Estimates, from a fitted model

ML-estimated enthalpy of formation from the elements [eV/atom]
ScRb2KCl6: -2.38
rubidium lithium oxide (Rb$_{3}$LiO$_{2}$): -1.36
zinc cadmium tungsten oxide (Zn$_{0.66}$Cd$_{0.34}$WO$_{4}$): -2.07
Zn$_{2}$Ga$_{3}$As$_{2}$Pt$_{14}$: -0.43
gallium lead oxide (Ga$_{2}$PbO$_{5}$) (space group Pnma, orthorhombic): -1.73
intermetallic Nd$_{3}$Hg$_{22}$: -0.26
gallium copper oxide (Ga$_{2}$Cu$_{2}$O$_{5}$): -1.60
Mn$_{2}$C$_{2}$O$_{3}$I$_{4}$: -0.90
intermetallic YbSc$_{12}$: -0.11
Sb$_{2}$Se: -0.15
GeC: 0.12
Hf2Ru: -0.54
ReSi3: -0.27
Te$_{0.88}$S$_{0.12}$ (space group P3$_{1}$21, trigonal): -0.01
LiAl(SeO$_{3}$)$_{2}$: -1.83
Co2GePd: -0.25